Read every value below as a machine-learned estimate of what the stated method would give, not as a calculation or measurement. Some random noise has been added.

The relaxed adhesion energy (work per area to split the interface, minimized over which surface keeps the impurity) for the K(110)/rhombohedral perovskite-type LaAlO3(11-20) stack with 8.2 atoms of O per square nanometre between the layers (remark: this method failed a lab check: a work of adhesion's change between two substrates), according to ML-r2SCAN+rVV10, is 0.8 J/m².
ML-r2SCAN+rVV10 predicts the relaxed separation energy per unit area for the Ir(001)/ZrO2-ended BaZrO3(001) (cubic perovskite structure) interface with Cl at 2/3 monolayer coverage (remark: this method failed a lab check: a work of adhesion's change between two substrates) to be 0.70 J/m².
The ML-r2SCAN prediction for the relaxed work of adhesion of the Al(111)/MgF2(110) (rutile structure) boundary decorated with an amount of Cr equivalent to 0.58 ML (remark: not checked against measurements) is 0.5 J/m².
At the ML-r2SCAN+rVV10 level, the relaxed interfacial work of separation for the Ag(111)/TiSi2(111) (C49 structure) stack with B at 0.86 monolayer coverage between the layers (remark: this method has passed no lab check, and failed one on pairs that react) is 1.49 J/m².
The ML-r2SCAN+rVV10 number for the relaxed work of adhesion of the Au(111)/SnO2(110) (rutile structure) interface with N at a coverage of 1/4 ML (remark: this method failed a lab check: a work of adhesion's change between two substrates) is 0.56 J/m2.
For the relaxed work of separation (cost per unit area of detaching the film, with the impurity on the more favourable face) for TiN(001) on TaN-ended ε-Fe2N-type Ta2N(-12-11) with 0.38 ML of N where the two meet (remark: not checked against measurements), the ML-r2SCAN value is 0.2 J/m2.
Applied to Pt(111) on GeO2(110) (rutile structure) with 2.8 atoms/nm² of N between them (remark: not checked against measurements), ML-r2SCAN gives the film-substrate work of separation (including relaxation, with the impurity remaining on the surface where it is more stable) as 0.27 J/m2.
The ML-r2SCAN functional places the relaxed work of separation for the interface between Mo(110) and TaN-ended ε-Fe2N-type Ta2N(11-21) containing P at a dose of 9.8e14 cm^-2 (remark: not checked against measurements) at 2.9 J/m².
[ML-r2SCAN+rVV10] The relaxed separation energy per unit area for Sn(100) on Mo-ended Mo2B(001) (CuAl2 structure) with 13.1 atoms of H per square nanometre between them (remark: this method has passed no lab check, and failed one on pairs that react) is 0.87 J/m2.
Based on ML-r2SCAN, the relaxed work of separation (impurity left on the energetically preferred surface) for CaF2(110) (fluorite structure) covered first with N impurities at 1.2e15 cm⁻² and then with RuAl(110) (remark: not checked against measurements) is estimated at about 0.3 J/m².
The relaxed work of separation (cost per unit area of detaching the film, with the impurity on the more favourable face) obtained with ML-r2SCAN+rVV10 for the Sn(100)/lithium niobate-type LiNbO3(11-20) junction incorporating a sheet density of 1.2e15 H atoms per cm² (remark: this method failed a lab check: a work of adhesion's change between two substrates) is about 0.4 J/m2.
